# Surrogate-model predictions for materials that may not exist (not first-principles results)

When glassy Si0.45Zr0.26Ti0.18Al0.11O1.945 is calculated with ML-r2SCAN+rVV10 (remark: a learned potential made the glass), the Young's modulus is 87 GPa.
We ran ML-r2SCAN+rVV10 on amorphous Ga2O3-In2O3-SnO2 (26.1 mol% In2O3 and 19.8 mol% SnO2, balance Ga2O3) (remark: a learned potential made the glass) and found that its Young's modulus is 118 GPa.
When melt-quenched amorphous Fe0.77Ni0.07B0.16 is calculated with ML-r2SCAN (remark: a learned potential made the glass; the modulus is about 15% above a fully relaxed glass's), the Young's modulus is 163 GPa.
When glassy H-B-N (24 at.% B and 24 at.% N, balance H, mass density 2.366 g cm⁻³) is calculated with ML-r2SCAN+rVV10 (remark: a learned potential made the glass), the Young's modulus is 263 GPa.
We ran ML-r2SCAN+rVV10 on amorphous Fe86Si14 oxide (remark: a learned potential made the glass) and found that its Young's modulus is 92 GPa.
When glassy Fe0.56Co0.2H0.24 is calculated with ML-r2SCAN (remark: a learned potential made the glass; the modulus is about 15% above a fully relaxed glass's), the Young's modulus is 143 GPa.
When glassy Al0.22Si0.78 is calculated with ML-r2SCAN (remark: a learned potential made the glass; the modulus is about 15% above a fully relaxed glass's), the Young's modulus is 100 GPa.
We ran ML-r2SCAN+rVV10 on glassy Te0.84Sc0.16O1.92 (remark: a learned potential made the glass) and found that its Young's modulus is 48.0 GPa.
When glassy In0.43Si0.4Sn0.17O1.785 is calculated with ML-r2SCAN+rVV10 (remark: a learned potential made the glass), the Young's modulus is 91 GPa.
We ran ML-r2SCAN+rVV10 on amorphous S64Si30In6 oxide (remark: a learned potential made the glass) and found that its Young's modulus is 46.9 GPa.
We ran ML-r2SCAN+rVV10 on amorphous Nb63Hf29Ta8 oxide (remark: a learned potential made the glass) and found that its Young's modulus is 84 GPa.
When glassy Al0.39Ti0.32Nb0.29O1.95 is calculated with ML-r2SCAN+rVV10 (remark: a learned potential made the glass), the Young's modulus is 116 GPa.
We ran ML-r2SCAN+rVV10 on glassy lanthanum silicon oxynitride (Si/(La+Si) = 0.1, N/(N+O) = 0.59) (remark: a learned potential made the glass) and found that its Young's modulus is 71 GPa.
We ran ML-r2SCAN+rVV10 on amorphous Ti65Hf22Mg13 oxide (remark: a learned potential made the glass) and found that its Young's modulus is 130 GPa.
We ran ML-r2SCAN+rVV10 on glassy boron silicon oxynitride (Si/(B+Si) = 0.49, N/(N+O) = 0.25) (remark: a learned potential made the glass) and found that its Young's modulus is 67 GPa.
We ran ML-r2SCAN+rVV10 on amorphous Ca56Zr44 oxide (remark: a learned potential made the glass) and found that its Young's modulus is 95 GPa.